Q: What does ML-r2SCAN+rVV10 give for hexagonal NiSb(10-10) grown on cubic TiN(100), coincidence cell 2?
A: The contact potential is 1.9 eV.

Task: estimate the ML-r²SCAN result for Sr2Li4FeSi2Os (space group C2/m).
Answer: mean sound speed 2.8 km/s